crystal & symmetry & method & estimated band gap [eV] \\
\hline
K$_2$S & No. 62 & ML-GW (G₀W₀@r²SCAN) & 4.51 \\
AcO(SeO$_4$)·5H$_2$O & No. 31 & ML-hybrid DFT (HSE06) & 5.84 \\